Machine-learning estimates, not calculations

[estimated HSE06] GaAs, Te(As)–Liᵢ center: pair binding energy (neutral defects, > 0 is attractive) = -0.34 eV
[surrogate HSE06] monoclinic ZrO₂, Feᵢ–Oᵢ center: pair binding energy ((Feᵢ–Oᵢ)′′ from Feᵢ× + Oᵢ′′, > 0 is attractive) = 0.3 eV